Within ML-HSE06+D3, AlIn2K3Te6 (space group I4/mcm, No. 140) is found to have an estimated band gap Eg of 1.9 eV.

Within ML-hybrid DFT (HSE06), Sc6P2SeS3 (space group C2/m, No. 12) is found to have an estimated band gap Eg of 0.0 eV.

Within ML-hybrid DFT (HSE06), AuAgF2 (space group R-3m, No. 166) is found to have an estimated band gap Eg of 0.9 eV.

Within ML-hybrid DFT (HSE06), GdAc2O3 (space group Immm, No. 71) is found to have an estimated band gap Eg of 0.0 eV.

Within ML-hybrid DFT (HSE06), NaCeP4Se9 (space group Cm) is found to have an estimated band gap Eg of 2.4 eV.

Within ML-hybrid DFT (HSE06), ZnFe3AsPdPt3 (space group Amm2, No. 38) is found to have an estimated band gap Eg of 0.0 eV.

C8H24Cl4N2Pb (space group P1, No. 1) was studied in ML-hybrid DFT (HSE06), where its estimated band gap Eg equals 4.2 eV.

Within ML-DD-RSH-CAM, Sr4CaF10 (space group I4/m) is found to have an estimated band gap Eg of 11.3 eV.

Within ML-HSE06+D3, TiNbIn8Sb2Te9 (space group P-4m2) is found to have an estimated band gap Eg of 0.6 eV.

C11H10AgN3O3 (space group P2/c, No. 13) was studied in ML-hybrid DFT (HSE06), where its estimated band gap Eg equals 3.4 eV.

Al2As3P (space group Cm, No. 8) was studied in ML-hybrid DFT (HSE06), where its estimated band gap Eg equals 1.6 eV.

Ga20CuAg3Te32 (space group I-42m, No. 121) was studied in ML-hybrid DFT (HSE06), where its estimated band gap Eg equals 1.1 eV.